Estimated by a model fitted to DFT

compound, symmetry, case, theory, remark, result
rutile SnO2, -, single Fe atom replacing Sn immediately neighbouring the Sc_Sn substitutional defect, estimated HSE06, shallow levels aren't counted, +1/0 thermodynamic level (from VBM) 0.77 eV
WS2, P63/mmc, "0 state of Ge on interstitial sites, bulk 2H", ML-HSE06, -, migration barrier 0.83 eV
3C-SiC, -, complex of interstitial Li and the S_C substitutional defect at nearest-neighbour separation, estimated HSE06, -, complex binding energy for total charge +1 -0.4 eV
silicon, -, interstitial Mn next to interstitial Si, surrogate HSE06, -, binding energy (positive if they attract) (Fermi level at mid-gap) 2.13 eV
wurtzite AlN, -, single Ge atom replacing Al as a nearest neighbour of Na occupying one Al site, ML-predicted HSE06, shallow levels aren't counted, +1/0 ionization level above the VBM 0.76 eV
ferroelectric orthorhombic HfO2, -, Ta_Hf-Cu_i pair, estimated HSE06, -, neutral complex dissociation energy 0.91 eV
litharge-type SnO, -, nearest-neighbor pair of a sodium atom at an interstitial site and rhenium replacing a tin atom, ML-predicted HSE06, shallow levels aren't counted, +3/+2 charge-state transition energy above the VBM 0.08 eV
wurtzite GaN, P63mc, La_Ga-W_Ga pair, ML-HSE06, -, binding energy (attraction positive) for La_Ga(0) + W_Ga(0) → La_Ga–W_Ga(0) 0.3 eV
bulk 2H-MoS2, -, Ga on Mo's site next to Mo on S's site, ML-estimated HSE06, shallow levels aren't counted, (-1/-2) level measured from the valence band maximum 1.11 eV
α-quartz SiO2, P3221, interstitial Be next to interstitial Na, ML-predicted HSE06, -, binding energy (positive if they attract) (between neutral defects) 0.63 eV
HfSiO4, I41/amd, As_Hf-V_O complex, ML-HSE06, shallow levels aren't counted, energy of the -1/-2 transition below the conduction band bottom 1.73 eV
monoclinic ZrO2, -, Zn_Zr–V_Zr pair in the -6 charge state, ML-r2SCAN, -, diffusion barrier 2.1 eV